Machine-learning estimates, not calculations

formula; functional; remark; interfacial work of separation [J m⁻²]
rhombohedral Sb(0001) on an orthorhombic Sr2PdO3(101) substrate; ML-predicted r2SCAN+rVV10; this method failed a lab check: work of separation; 0.6
C15 PrMg2(110) on a TaN(10-10) [P-6m2] substrate; ML-predicted r2SCAN+rVV10; -; 2.5
4H SiC(11-20) on Pnma Sr2Sn(100); ML-predicted r2SCAN+rVV10; -; 1.4
cubic LaSe(100) on an orthorhombic PdGe(101) substrate; ML-predicted r2SCAN+rVV10; -; 1.8
hexagonal SrAg5(10-10) on an α-Ta(110) substrate; ML-predicted r2SCAN+rVV10; -; 2.6
Pm-3n Cr3Si(110) on I41/amd YPO4(100); ML-predicted r2SCAN+rVV10; this method failed a lab check: work of separation; 1.7
hexagonal ZnO(10-10) on a cubic BP(110) substrate; ML-predicted r2SCAN+rVV10; -; 1.3
D03 LaMg3(100) on a cubic CoGa(110) substrate; ML-predicted r2SCAN+rVV10; -; 2.4
Pb(001)/TiSi2(010) (C54 type); ML-predicted r2SCAN+rVV10; this method has passed no lab check, and failed one on pairs that react; 1.2
tetragonal TaAs(001) on a hexagonal YCu5(10-10) substrate; ML-predicted r2SCAN+rVV10; -; 2.1
cubic LaSn3(110) on a trigonal Co2AlSi2(11-20) substrate; ML-predicted r2SCAN+rVV10; -; 1.9
rhombohedral PtTe(0001) on a cubic AuZn(100) substrate; ML-predicted r2SCAN+rVV10; -; 1.2
Pmn21 AgCd2GaS4(100) on Pnma BaCl2(100); ML-predicted r2SCAN+rVV10; -; 0.6
Pna21 MgGeN2(010) on C2/c NdNbO4(010); ML-predicted r2SCAN+rVV10; -; 2
cubic GeTe(111) on an orthorhombic BaBr2(001) substrate; ML-predicted r2SCAN+rVV10; -; 0.3
α-Al(111) on a cubic Ir(110) substrate; ML-predicted r2SCAN+rVV10; -; 5.7